crystal & space group & functional & predicted band gap [eV] \\
\hline
AgCoNbO4 & Pnma & ML-r2SCAN+U & 2.2 \\
BaCaCoTe$_3$ & Cmcm, No. 63 & ML-r2SCAN+rVV10 & 0.7 \\